# ML estimates

Formula; Symmetry; System; Method; Remark; Result
interface of Zn0.4375Cd0.5625Se with GaAs0.5625P0.4375, coherently strained to (001)-oriented MgS0.0625Se0.9375; -; -; ML-HSE06+SOC; this method failed a lab check; valence band offset (Zn0.4375Cd0.5625Se relative to GaAs0.5625P0.4375) -0.86 eV
SiBi6As6O20; C2/c; -; ML-r2SCAN; -; hole eff. mass 4.4 m_e
β-AlGaO3/β-Al1.5In0.25Ga0.25O3 on β-Al0.25In0.25Ga1.5O3(−201); -; -; an ML model of a dielectric-dependent hybrid+SOC; this method failed a lab check; valence band offset (β-AlGaO3 relative to β-Al1.5In0.25Ga0.25O3) 0.05 eV
AgKSe4(001) surface; P2_12_12_1; -; ML-r²SCAN+rVV10; -; ionization potential 4.50 eV
BaS4TlV; P2_1/m; barium vacancy; ML-r²SCAN with HSE06 band edges; further charges may be stable; (0/-) defect level above the top of the valence band 0.67 eV
VO(OH)2 bilayer; -; -; ML-r²SCAN+rVV10; this method failed a lab check; work of separation W_sep 0.933 J m⁻²
AlGaSb2(001) covered by Zr2Ga; -; -; ML-r2SCAN; -; interfacial energy 0.26 J m⁻²
amorphous ZrO2/MgPt interface, interfacial oxygen 4.5 nm⁻²; -; -; ML-r2SCAN; "a learned potential made the glass; this method failed a lab check"; effective work function (EWF) 4.39 eV
MoO4Sr; Pbcn; carbon-for-oxygen substitution; ML-r²SCAN with HSE06 band edges; further charges may be stable; (0/-) defect level above the top of the valence band 3.74 eV
CaV2O4; P-1; -; ML-r²SCAN+U; -; electron effective mass 8.0 m_e
Li2Sr2Ca2SiO3; P-1; -; ML-DD-r²SCANH with spin-orbit coupling; -; estimated electronic band gap 1.26 eV
InAs/In0.625Al0.375As0.5625Sb0.4375 on GaAs(110); -; -; ML-HSE06+SOC; this method failed a lab check; valence band offset (InAs relative to In0.625Al0.375As0.5625Sb0.4375) -0.29 eV
CuPd(110) on Li3PO4(110) (lithiophosphate structure); -; -; ML-r²SCAN+rVV10 with HSE06 band edges; -; electron Schottky barrier 4.96 eV
YAsO4; P21/c; -; ML-r2SCAN; -; direction-averaged coefficient of linear thermal expansion (CLTE) at 300 K 7.0 ppm/°C
O2SSe6Zn9; Cc; sulfur-on-zinc antisite; ML-DD-RSH-CAM; further charges may be stable; (0/-) defect level above the top of the valence band 1.88 eV
interface of AlP0.4375Sb0.5625 with In0.4375Al0.5625As0.4375P0.5625, coherently strained to (001)-oriented InP; -; -; ML-HSE06+SOC; this method failed a lab check; valence band offset (AlP0.4375Sb0.5625 relative to In0.4375Al0.5625As0.4375P0.5625) 0.38 eV
Cu2InMgS4; I-42m; neutral copper vacancy, μ_Cu at the Cu-rich limit; ML-r2SCAN; -; E_form 1.62 eV
C14H14O6; P-1; -; ML-r²SCAN+rVV10; -; ΔHf -0.37 eV atom⁻¹
As6O25Si5; P-1; -; ML-r2SCAN; -; ΔHf -1.91 eV atom⁻¹
Ge5P12Se5; P2_1/m; -; ML-r²SCAN+rVV10; -; electron effective mass 0.53 m_e
Bi4Ge3In; P-43m; -; ML-r²SCAN+rVV10; -; G 9.4 GPa
AuI; P4_2/ncm; -; ML-r²SCAN and r²SCAN+rVV10; -; static dielectric constant κ 7.7
Mg2MnNbN4; P2/m; -; ML-r2SCAN; -; ΔHf -1.02 eV atom⁻¹
amorphous Sb25As19Se56; -; -; ML-r2SCAN; a learned potential made the glass; zero-frequency dielectric constant 20.1
AgBi5Fr3K8Na3; P-3m1; temperature: 300; ML-r²SCAN+rVV10; -; Tr(κL)/3 of the isotopically pure material at 300 K (BTE, r2SCAN functional) 0.42 W/(m·K)
Se5S; C2; -; ML-r2SCAN; -; G 9.2 GPa
WB(001) [I4_1/amd]/TbVO4(100) [I4_1/amd]; -; -; ML-r²SCAN+rVV10; this method failed a lab check; W_sep 1.13 J m⁻²
Cs3SnMo2(SO4)6; P-3; -; ML-PBE0; -; ΔHf -1.69 eV atom⁻¹
Hf2Ni2Zr; P4/mbm; -; ML-r2SCAN; -; Drude plasma energy ħΩ_p 2.97 eV
ZnO(0001) covered by Tl; -; -; ML-r²SCAN with HSE06 band edges; this method failed a lab check; electron Schottky barrier -0.53 eV
NaV2SeS3; Imm2; -; ML-r²SCAN, from the Fermi surface; -; mean plasma frequency 0.86 eV
O7P2Sr2; P2_1/c; temp. 300 K; ML-r2SCAN; -; κL (isotopically pure) 1.15 W/(m·K)